Estimated by a model fitted to DFT

Calculations on tetragonal MnO2(110) covered by hexagonal YGa2(10-11) with surrogate r2SCAN+rVV10 (remark: this method failed a lab check: work of separation) yield a work per unit area to separate the interface into two free surfaces of 2.5 J m⁻².
With surrogate r2SCAN+rVV10, we obtain for Pnnm Pd2B(110) on P213 RhSi(110) a work per unit area to separate the interface into two free surfaces of 3 J m⁻².
With surrogate r2SCAN+rVV10, we obtain for cubic BeS(110) covered by HfO2(010) (Pbca) a work per unit area to separate the interface into two free surfaces of 0.8 J m⁻².
With surrogate r2SCAN+rVV10, we obtain for P63/mmc Zr(0001) on P63/mmc Ti3Al(0001) a work per unit area to separate the interface into two free surfaces of 3.8 J m⁻².
With surrogate r2SCAN+rVV10, we obtain for cubic Laves phase ZrW2(100) covered by cubic MgPd(111) a work per unit area to separate the interface into two free surfaces of 3.8 J m⁻².
Calculations on orthorhombic GeAsSe(001) covered by bcc Mo(100) with surrogate r2SCAN+rVV10 (remark: this method failed a lab check: work of separation) yield a work per unit area to separate the interface into two free surfaces of 2.7 J m⁻².
Calculations on Pnma YScO3(100) on R-3m CuInO2(11-20) with surrogate r2SCAN+rVV10 yield a work per unit area to separate the interface into two free surfaces of 1.5 J m⁻².
Calculations on P63/mmc Ti(10-10) on C2/m AlNbO4(001) with surrogate r2SCAN+rVV10 (remark: this method failed a lab check: work of separation) yield a work per unit area to separate the interface into two free surfaces of 2 J m⁻².